Ag2TcF6 (P42/mnm), (110)-oriented surface, from the bulk band edges by ML-r²SCAN → valence band maximum below the vacuum level 7.0 eV
C20H32CdP4O6S2 (P-1), (110)-oriented surface, from the bulk band edges by ML-r2SCAN+rVV10 → valence band maximum below the vacuum level 5.6 eV
NaRh(SO4)2 (C2/m), (131)-oriented surface, from the bulk band edges by ML-r²SCAN → valence band maximum below the vacuum level 6.9 eV
K2WCl4F2 (C2/m), (11-1)-oriented surface, from the bulk band edges by ML-HSE06 → valence band maximum below the vacuum level 5.9 eV
Be2CdHfSe5 (Cmc21), (010)-oriented surface, from the bulk band edges by ML-r2SCAN+rVV10 → valence band maximum below the vacuum level 5.9 eV
La3AsTe3 (I4132), (100)-oriented surface, from the bulk band edges by ML-r2SCAN+rVV10 → valence band maximum below the vacuum level 4.8 eV
C24H30S2Se4 (P-1), (01-1)-oriented surface, from the bulk band edges by ML-HSE06 → valence band maximum below the vacuum level 4.7 eV
Zn3Sn2O7 (Cmc21), (100)-oriented surface, from the bulk band edges by ML-HSE06 → valence band maximum below the vacuum level 7.5 eV
Al2CrO5 (Cmcm), (130)-oriented surface, from the bulk band edges by ML-HSE06 → valence band maximum below the vacuum level 7.2 eV
MgGaAlS4 (I-4), (301)-oriented surface, from the bulk band edges by ML-HSE06 → valence band maximum below the vacuum level 7.7 eV
BaMgRu2O8 (P-3), (0001) surface, from the bulk band edges by ML-HSE06 → valence band maximum below the vacuum level 6.5 eV
ZnFeSnO4 (P4122), (110) surface, from the bulk band edges by ML-HSE06 → valence band maximum below the vacuum level 5.3 eV